Q: What does ML-r2SCAN give for RbCa(CO3)F in P-62m (remark: without LO-TO splitting)?
A: The highest phonon wavenumber at q = 0 (without LO–TO splitting) is 1484 cm-1.

Q: What does ML-r2SCAN give for SiGe3As4Os in P2_1 (remark: without LO-TO splitting)?
A: The highest phonon wavenumber at q = 0 (without LO–TO splitting) is 404 cm-1.

Task: estimate the ML-r2SCAN result for LiBa4AuO6 in Cmcm (remark: without LO-TO splitting).
Answer: highest phonon wavenumber at q = 0 (without LO–TO splitting) 596 cm-1

Task: estimate the ML-r2SCAN+rVV10 result for Na2SrP2S6·8H2O in C2/c (remark: without LO-TO splitting).
Answer: highest phonon wavenumber at q = 0 (without LO–TO splitting) 3516 cm-1